Surrogate-model predictions

crystal; symmetry; case; theory; migration barrier [eV]
SiC; F-43m, no. 216; Ta hopping between interstitial positions, 3C, neutral charge state; ML-predicted r²SCAN; 1.62
zirconium oxide ZrO2; P21/c, no. 14; vanadium hopping between interstitial positions, monoclinic, 1+ charge state; surrogate r²SCAN; 2.66